Approximate values: calculated results with some random noise added.

For the electron barrier of a P2<sub>1</sub>3 PtAl(100) contact to Pnma BaCO<sub>3</sub>(101) (remark: this method failed a lab check: a barrier's change between two metals on one substrate), approximate r2SCAN+rVV10 with HSE06 band edges yields about 2.1 eV.
The approximate r2SCAN with HSE06 band edges functional places the electron barrier for VP4 on 3C-SiC(001) (remark: this method failed its lab check) at about 0.18 eV.
As for a Ti<sub>3</sub>Cu<sub>4</sub> contact on InAlP<sub>2</sub>(001) (remark: this method failed its lab check), the electron barrier with approximate r2SCAN with HSE06 band edges comes out at 1.06 eV.
Next is a CaSi contact on Si(100), with interfacial H (remark: this method failed its lab check), where approximate r2SCAN with HSE06 band edges puts the electron barrier at 0.5 eV.
Within the approximate r2SCAN with HSE06 band edges approximation, the electron barrier for Mo3Si on Ga2AsP(110) (remark: this method failed a lab check: a barrier's change between two contacts on one III–V crystal; this method failed a lab check: a barrier's change between two nitrides or other such compounds on Si or Ge) takes the value 0.82 eV.
